Surrogate-model predictions

BeO, C on the O site paired with a O vacancy carrying total charge 0, wurtzite
functional: ML-estimated r2SCAN
migration barrier: 3.31 eV

garnet Y3Al5O12, C_i(+4)
functional: ML-estimated r2SCAN
migration enthalpy: 1.48 eV

tetragonal ZrO2, N_O + V_O complex [+1]
functional: ML-estimated r2SCAN
long-range migration barrier: 1.14 eV

rutile TiO2, Ga_O bound to a nearest-neighbour O vacancy, q = -1
functional: ML-estimated r2SCAN
migration energy: 2.27 eV

GaAs (F-43m), interstitial S diffusion, zinc-blende, charge +1
functional: ML-predicted r2SCAN
migration barrier: 1.04 eV

HfO2 (P21/c), vacancy-assisted Be on Hf sites (with V_Hf) carrying total charge -6, monoclinic
functional: estimated HSE06
long-range migration barrier: 1.92 eV

SiC (F-43m), Mo hopping via vacancies, 3C, on Si's site, paired with a vacancy of Si, charge 0
functional: ML-r2SCAN
rate-limiting migration barrier: 5.07 eV

ZnTe (F-43m), As_int^+1, zinc-blende
functional: estimated HSE06
migration enthalpy: 0.52 eV

quartz-type GeO2, Te_O-V_O pair, q = 0
functional: surrogate r2SCAN
migration barrier: 3.57 eV

zinc-blende GaP, -2 state of Zr on the Ga site paired with a Ga vacancy
functional: ML-predicted HSE06
migration barrier: 2.19 eV

ZnS, interstitial Mo [+1], zinc-blende
functional: ML-estimated HSE06
hopping barrier for long-range diffusion: 0.87 eV

silicon, Sn_i in charge state +1
functional: ML-HSE06
rate-limiting migration barrier: 1.13 eV